# Learned estimates of DFT results for known or invented materials (not calculations)

(010) Ba2TeMoO6 surface in P21/c, no. 14, from the bulk band edges
functional: ML-r²SCAN+U
VBM depth below vacuum: 4.48 eV

InGaP2 (001) covered by Zr3Au
functional: ML-DFT-r2SCAN
interfacial energy γ: -1.07 J m-2